| Formula | Theory | GB segregation free energy [eV] |
|---|---|---|
| Co with Cr in solid solution (700 K) | ML-DFT (r2SCAN) | -0.20 |